Surrogate-model predictions

With ML-predicted r2SCAN+rVV10, we obtain for TiSe (10-10)/TaS3 (10-2) a work of separation per unit area of 0.9 J/m^2.

Calculations on P63/mmc C(0001) on F-43m ZnTe(111)B with ML-predicted r2SCAN+rVV10 (remark: this method failed a lab check: work of separation) yield a work of separation per unit area of 0.2 J/m^2.

With ML-predicted r2SCAN+rVV10, we obtain for Bi2S3 (100)/LaScO3 (001) a work of separation per unit area of 0.74 J/m^2.

Calculations on the Cu3Au (111)/TiO2 (101) (anatase structure) interface with ML-predicted r2SCAN+rVV10 (remark: this method failed a lab check: a work of adhesion's change between two substrates) yield an interface separation energy of 0.72 J/m^2.

Calculations on TiC (100)/Th (100) with ML-predicted r2SCAN+rVV10 yield a work of separation per unit area of 2.87 J/m^2.

With ML-predicted r2SCAN+rVV10, we obtain for ScAlN2 (010) [wurtzite (10-10)]/Ca3SnO (110) a work of separation per unit area of 1.44 J/m^2.

With ML-predicted r2SCAN+rVV10, we obtain for InBi (001)/VP (10-10) a work of separation per unit area of 0.88 J/m^2.

Calculations on the Ru (0001)/Sn-ended SrSnO3 (010) (orthorhombic perovskite structure) interface with ML-predicted r2SCAN+rVV10 (remark: this method failed a lab check: a work of adhesion's change between two substrates) yield an interface separation energy of 2.29 J/m^2.

Calculations on Al (111)/ZrIr3 (111) with ML-predicted r2SCAN+rVV10 yield a work of separation per unit area of 4.91 J/m^2.

Calculations on PtSb (10-10)/CaGe2O5 (100) with ML-predicted r2SCAN+rVV10 (remark: this method failed a lab check: work of separation) yield a work of separation per unit area of 0.43 J/m^2.

With ML-predicted r2SCAN+rVV10, we obtain for Cmcm ScGe(111) on Fd-3m Si(111) (remark: this method failed a lab check: work of separation) a work of separation per unit area of 2.31 J/m^2.

With ML-predicted r2SCAN+rVV10, we obtain for Fm-3m ThSe(100) on P-3m1 Ta2C(10-10) a work of separation per unit area of 3.26 J/m^2.

With ML-predicted r2SCAN+rVV10, we obtain for PtCoO2 (0001)/BaSiN2 (010) (remark: this method failed a lab check: work of separation) a work of separation per unit area of 2.1 J/m^2.

Calculations on P4/mmm NbIr(100) on P63/mmc Ti(0001) with ML-predicted r2SCAN+rVV10 yield a work of separation per unit area of 5.7 J/m^2.

Calculations on WN (10-12)/NaBr (110) with ML-predicted r2SCAN+rVV10 (remark: this method failed a lab check: work of separation) yield a work of separation per unit area of 1.07 J/m^2.

With ML-predicted r2SCAN+rVV10, we obtain for R3m NiS(02-21) on P63/mcm Hf5Ge3(10-10) a work of separation per unit area of 3.59 J/m^2.

With ML-predicted r2SCAN+rVV10, we obtain for SiTe2 (0001)/CuMnAs (001) a work of separation per unit area of 1.64 J/m^2.

With ML-predicted r2SCAN+rVV10, we obtain for YbSi2 (10-11)/HfH2 (101) a work of separation per unit area of 1.79 J/m^2.

With ML-predicted r2SCAN+rVV10, we obtain for F-43m BeTe(100) on R-3m NaLuS2(10-14) a work of separation per unit area of 0.92 J/m^2.

Calculations on P63/mmc Cr2AlC(0001) on Fm-3m ScSe(100) with ML-predicted r2SCAN+rVV10 yield a work of separation per unit area of 2.29 J/m^2.

With ML-predicted r2SCAN+rVV10, we obtain for DyH2 (111)/Mo3Ge (111) a work of separation per unit area of 2.87 J/m^2.

Calculations on LaGa2 (0001)/OsP2 (010) with ML-predicted r2SCAN+rVV10 (remark: this method failed a lab check: work of separation) yield a work of separation per unit area of 2.56 J/m^2.

With ML-predicted r2SCAN+rVV10, we obtain for LaPb3 (100)/YSb (100) a work of separation per unit area of 0.98 J/m^2.

Calculations on Ti5Te4 (110)/Ti3Al (10-10) with ML-predicted r2SCAN+rVV10 yield a work of separation per unit area of 2.37 J/m^2.

With ML-predicted r2SCAN+rVV10, we obtain for NiSb2 (101)/ZnSe2 (100) (remark: this method failed a lab check: work of separation) a work of separation per unit area of 0.71 J/m^2.

With ML-predicted r2SCAN+rVV10, we obtain for WN (10-12)/Ba2ZrO4 (001) (remark: this method failed a lab check: work of separation) a work of separation per unit area of 2.02 J/m^2.

Calculations on LaCd (100)/Co2MnSi (111) with ML-predicted r2SCAN+rVV10 yield a work of separation per unit area of 3.43 J/m^2.

With ML-predicted r2SCAN+rVV10, we obtain for VNi3 (112)/TaAs2 (10-1) a work of separation per unit area of 2.92 J/m^2.

Calculations on Cu3Al (021)/cubic C (111) with ML-predicted r2SCAN+rVV10 (remark: this method failed a lab check: work of separation) yield a work of separation per unit area of 4.25 J/m^2.

Calculations on VTc (110)/NbIr (100) with ML-predicted r2SCAN+rVV10 yield a work of separation per unit area of 5.21 J/m^2.

Calculations on Au (111)/HgPo (110) with ML-predicted r2SCAN+rVV10 yield a work of separation per unit area of 1.43 J/m^2.

Calculations on Fm-3m HfN(100) on P63/mmc Zn(0001) with ML-predicted r2SCAN+rVV10 yield a work of separation per unit area of 1.77 J/m^2.